At the ML-DFT-r2SCAN level, the point defect V_S× in Cu4MnS5 in P-4m2, No. 115 (S-rich chemical potentials) shows a formation energy E_f of 1.70 eV.
According to ML-DFT-r2SCAN, the point defect V_O× in NiAsO3 in P-31m, No. 162 (O-rich chemical potentials) has a formation energy E_f of 2.92 eV.